Formula  Symmetry  Case  Theory  Result
Y10Sb4C3  No. 139  -  ML-r2SCAN  intensity reflection coefficient at 550 nm 27.6 %
Ti2IrPdGe2  No. 1  -  ML-HSE06  theoretical density 9.2 g/cc
Sc4In5GeSb2Te2  Cmcm  -  ML-r2SCAN+rVV10  visible light transmittance of a 10 nm film 21.8 %
RbV3Sn3O11  No. 2  -  ML-r2SCAN  atomic volume 15.8 Å³/atom
actinium sesquisulfide  No. 62  evaluated at temperature T = 300 K  ML-r2SCAN  tunnelling contribution as a percentage of thermal conductivity 7.5
Ag2Nb3AsS6  No. 38  -  ML-r2SCAN  ε2 at 633 nm 8.0
MnTc3Ru4  No. 139  -  ML-r2SCAN  absolute spin polarisation at the Fermi level 0.3 %
TiCo6Sn6  No. 71  -  ML-r2SCAN  cohesive energy of the solid 3.99 eV atom⁻¹
FePd6Au2  No. 12  -  ML-r2SCAN  bulk resistivity × electron mean free path 14.4 ×10⁻¹⁶ Ω m²
Sr3Mg6Cu4Au8  No. 164  -  ML-r2SCAN  visible light transmittance of a 10 nm film 36.1 %
RhB6H16  No. 2  -  ML-r2SCAN+rVV10  vibrational free energy F_vib at T = 298 K 191 meV per atom
Ta2Nb20VRh  No. 147  -  ML-r2SCAN  11 component of the elastic stiffness tensor in Voigt notation 246 GPa